A fitted model's guesses for possibly hypothetical materials (not calculations):

With ML-HSE06, we obtain for P vacancy in GaAlP2 (P-4m2) (remark: further charges may be stable) a (+/0) donor level above the valence band of 1.51 eV.